## Pnnm InS(100) on Fm-3m SrS(100)
ML-r2SCAN+rVV10 with HSE06 band edges results
valence offset (film less substrate): -1.4 eV

## MnSe (P4/nmm)
ML-r2SCAN+rVV10 results
mean linear thermal expansion at 300 K: 12 ppm/K

## CoMgO4Zr (Imma)
ML-r2SCAN+U and HSE06 results
electronic permittivity: 3.7

## Rh (100)/1L PdSe2 junction
ML-r2SCAN+rVV10 results
unrelaxed work of separation: 3.1 J/m²

## (201) Gd2HgRh2 surface (P4/mbm)
ML-r2SCAN+rVV10 results
work function: 3.6 eV

## Pd7Sr2Zr (I4/mmm)
ML-DFT (r2SCAN) results
plasma frequency: 3.5 eV

## RbTl(SH)2 (I4/m)
ML-DFT (r2SCAN) results
electron effective mass: 0.4 electron masses

## CuIr2Pt2 (P-3m1)
ML-DFT (LDA) results
shear modulus: 122 GPa

## Al2RhY (Cmcm)
ML-DFT-PBEsol results
shear modulus: 43 GPa

## (130) O5Sc3Sr surface (Cmcm)
ML-DFT (r2SCAN) results
work function: 2.2 eV

## GaO6Y3 (Ia-3), for T = 300 K
ML-DFT (r2SCAN) results
isotopically pure lattice thermal conductivity: 4 W/(m K)

## film of cubic PtP2 (110) on monoclinic La2SiO5 (010)
ML-r2SCAN+rVV10 with HSE06 band edges results
valence offset (film less substrate): 2.4 eV

## AlRhSe3 (Pnma)
ML-hybrid DFT (HSE06) results
estimated band gap: 2.0 eV

## amorphous Mg59Hf33Al8 oxide
ML-r2SCAN+rVV10 results
remark: a learned potential made the glass
density: 5.8 g/cm³

## Ag (100)/1L h-BN junction
ML-r2SCAN+rVV10 results
unrelaxed work of separation: 0.4 J/m²

## film of tetragonal HfO2 (100) on rhombohedral KDyS2 (10-14)
ML-r2SCAN+rVV10 with HSE06 band edges results
remark: 4f levels left out
valence offset (film less substrate): -2.0 eV

## Fe3MgSn5 (P6/mmm)
ML-DFT (r2SCAN) results
plasma frequency: 3.1 eV

## C4H5ErN2O7S (P2_1/c)
ML-r2SCAN+rVV10 results
hole mass: 8 m_e

## scandium strontium germanium oxide glass (Sr/(Sc+Sr+Ge) = 0.38, Ge/(Sc+Sr+Ge) = 0.15)
ML-DFT (r2SCAN) results
remark: a learned potential made the glass
estimated gap with tail states: 3.8 eV

## silicon tantalum oxide glass (Ta/(Si+Ta) = 0.42)
ML-r2SCAN with HSE06's shift results
remark: a learned potential made the glass; this method failed a lab check
estimated Tauc gap: 5.2 eV

## (31-2) CrF11NaZr2 surface (C2/m), from the bulk band edges
ML-hybrid DFT (HSE06) results
ionization energy: 6.1 eV

## Ag(111) on Mo-ended Mo3Si(110) (A15 structure)
ML-r2SCAN+rVV10 results
remark: this method failed a lab check
work of separation: 2.8 J/m²

## BaCaCdP2 (Cmc21)
ML-r2SCAN and r2SCAN+rVV10 results
static dielectric constant: 17

## Ni4Ge (P-421c)
ML-DFT (r2SCAN) results
formation energy: -0.1 eV per atom